Estimates, from a fitted model

# ML-estimated heat conductivity [W/m·K]; ML-estimated Debye temperature [kelvin]; ML-estimated atomic volume [Å^3]; ML-estimated Young's modulus [gigapascals]; ML-estimated fusion temperature [kelvins]
Cd₀.₃₈Sr₀.₆₂F₂ 2.19, 339, 14.7, 80, 1450
ReSeO (F4̄3m, cubic) 11.1, 346, 15.3, 190, 1707
CoF (F4̄3m, cubic) 14.8, 337, 11.7, 75, 1332
Tb₉PrPt₆O₂₇ 2.51, 371, 12.5, 190, 2072
AsGeSe₃ 1.56, 187, 26, 33, 717
KSbO₂ 2.01, 243, 19.1, 40, 939
MgGa₂GeS₆ 1.82, 299, 22, 58, 1195
CaGd2O4 (Pnma) 2.01, 389, 14.4, 150, 2334
Sm₀.₄₈Ce₀.₅₂O₁.₈ (Ia3̄, cubic) 5.6, 424, 14.4, 190, 2561
RhBr₃ 1.96, 164, 26, 35, 730
SrFNiSbO₃ 1.55, 319, 14.9, 90, 1389
VSP 6.2, 565, 14.5, 220, 1524
K₉BiTe₆ 0.65, 149, 40, 20, 1036
Be0.1Mg0.9O 15.3, 912, 9.2, 300, 2507
Hf₅Sn₃S 7.0, 256, 20, 170, 2140
ordered AsSi₀.₅Sn₀.₅ 9.7, 244, 23, 75, 937
Cd₂Si 7.4, 273, 22, 80, 854
MgSnAsP 4.65, 296, 26, 66, 1088
Rb2V2H2O7 1.22, 262, 15.1, 34, 715
HfSiH₄C 3.57, 373, 10.9, 74, 872
RbH₆C₂O₂NSb₄ 1.19, 188, 16.7, 20, 593
RbBiTe₂ 0.68, 157, 38, 39, 1025
SrAg₂SnSe₄ 0.494, 164, 27, 37, 1111
RbBC₂F₈ 1.22, 179, 14.7, 11, 332
Ba(PF₆)F (P1̄, triclinic) 1.66, 292, 13.7, 47, 692
Nd2.55In0.45Ga5O12 3.41, 455, 12.6, 160, 1926
Ca₃SmIrO₆ 1.83, 407, 13.2, 150, 2095
La₃Sc₅O₁₂ 4.34, 547, 13.1, 210, 2515
MgSnP₂ 7.8, 346, 25, 74, 1190
CsGd(WO₄)₂ 2.52, 282, 14.6, 90, 1521
Cu₃NbS₃.₅Se₀.₅ 2.84, 288, 20, 65, 1382
Y₃MnGaSe₇ 1.03, 248, 24, 75, 1460